# Values estimated by a neural network for known or invented materials

With an ML model of the study of adsorption in HSE06+D4 (starting from r2SCAN's structures), we obtain for the (1-10) surface of IrAs3O9 [P-1] an energy change on fluorine adsorption using the HSE06 hybrid functional with Grimme's D4 dispersion of -0.11 eV.
Calculations on Ba3In2Se2F20 [C2/m] with ML-r2SCAN yield a predicted VBM–CBM gap of 4.95 eV.
With ML-r2SCAN, we obtain for La solute in Al at 550 K a ΔG_seg at grain boundaries of -1.81 eV.
Calculations on an In vacancy defect (Vac_In) in tetragonal In3ScF6 [I4/m, tetragonal] with ML-r2SCAN with HSE06 band edges (remark: further charges may be stable) yield an acceptor ionization energy (-/0) of 0.84 eV.